Surrogate-model predictions

{"compound": "cubic ZrIr3(110)/tetragonal YB4(100) stack", "method": "estimated r²SCAN+rVV10", "W_sep [J m-2]": 4.36}
{"compound": "P6/mmm BaAg5(11-21) on P63mc ZnO(10-10)", "method": "estimated r²SCAN+rVV10", "remark": "this method failed a lab check: work of separation", "W_sep [J m-2]": 1.4}
{"compound": "P3112 V6C5(0001) on Pnma SrCaGe(100)", "method": "estimated r²SCAN+rVV10", "remark": "this method failed a lab check: work of separation", "W_sep [J m-2]": 1.36}
{"compound": "La(001) on Si-ended Mo3Si(110) (A15 structure)", "method": "estimated r²SCAN+rVV10", "remark": "this method has passed no lab check, and failed one on pairs that react", "W_sep [J m-2]": 2.76}
{"compound": "monoclinic Cu2SiS3(010)/monoclinic HfSe3(10-1) stack", "method": "estimated r²SCAN+rVV10", "W_sep [J m-2]": 0.6}
{"compound": "orthorhombic Mo2C(010)/rhombohedral Al2O3(01-12) stack", "method": "estimated r²SCAN+rVV10", "remark": "this method failed a lab check: work of separation", "W_sep [J m-2]": 2.64}
{"compound": "trigonal BaSb2O6(10-11)/rhombohedral NaErS2(10-11) stack", "method": "estimated r²SCAN+rVV10", "W_sep [J m-2]": 0.9}
{"compound": "P-3m1 ZrTe2(0001) on Pnnm Pd2B(010)", "method": "estimated r²SCAN+rVV10", "W_sep [J m-2]": 1.06}